At the ML-r²SCAN level, Ni2AuSn2Sb2 (nickel gold tin antimonide) (space group R-3m) shows a volume-normalized absorption cross section of a small nanosphere in water (400–700 nm) of 12.4 μm²/μm³.
At the ML-r²SCAN level, Ti7Al2CN2 (space group P-3m1) shows a volume-normalized absorption cross section of a small nanosphere in water (400–700 nm) of 14.0 μm²/μm³.
At the ML-r²SCAN level, La6Pd6Si17 (space group I-43m) shows a volume-normalized absorption cross section of a small nanosphere in water (400–700 nm) of 12.3 μm²/μm³.
According to ML-r²SCAN, Al5Si (aluminum silicide) (space group P-62m) has a volume-normalized absorption cross section of a small nanosphere in water (400–700 nm) of 2.17 μm²/μm³.
At the ML-r²SCAN level, Cu5MgSe4 (copper magnesium selenide) (space group Immm) shows a volume-normalized absorption cross section of a small nanosphere in water (400–700 nm) of 6.79 μm²/μm³.
According to ML-r²SCAN, Ni2CoSi (nickel cobalt silicide) (space group P4/mmm) has a volume-normalized absorption cross section of a small nanosphere in water (400–700 nm) of 13.0 μm²/μm³.
At the ML-r²SCAN level, intermetallic BaY4Al5 (space group P4/mmm) shows a volume-normalized absorption cross section of a small nanosphere in water (400–700 nm) of 14.1 μm²/μm³.
At the ML-r²SCAN level, Ba6NiZn (space group P-31c) shows a volume-normalized absorption cross section of a small nanosphere in water (400–700 nm) of 41.1 μm²/μm³.
At the ML-r²SCAN level, intermetallic LaZnIn4 (space group Cmcm) shows a volume-normalized absorption cross section of a small nanosphere in water (400–700 nm) of 12.1 μm²/μm³.
According to ML-r²SCAN, intermetallic InSc3Ga4 (space group Pmma) has a volume-normalized absorption cross section of a small nanosphere in water (400–700 nm) of 12.5 μm²/μm³.
At the ML-r²SCAN level, Cu4P (copper phosphide) (space group Fdd2) shows a volume-normalized absorption cross section of a small nanosphere in water (400–700 nm) of 13.5 μm²/μm³.
At the ML-r²SCAN level, Ir2CaSbSi (space group I4mm) shows a volume-normalized absorption cross section of a small nanosphere in water (400–700 nm) of 16.3 μm²/μm³.